Estimates, from a fitted model

ML-estimated shear modulus G [GPa]:
Ge$_2$CS, 27.7
strontium platinum oxide SrPtO$_3$, 64
TeCl$_{0.24}$F$_{3.76}$, 10.0
Ca2TiO4, 81
barium copper antimonide BaCuSb, 31.4
samarium gallium carbide Sm$_2$GaC, 44.2
TaAl$_2$Te$_2$Sb$_3$O$_{16}$, 47.6
BaRbF3 (space group Pm-3m), 17.7
intermetallic Rh$_{0.96}$Ni$_{0.04}$, 139
V2RuC, 135
Sr2Cr, 7.6
calcium nitride Ca$_6$N, 11.2
TaSbCr2O8, 115
lithium magnesium fluoride LiMgF$_3$, 52
Y2SeO6, 59
YV, 26.7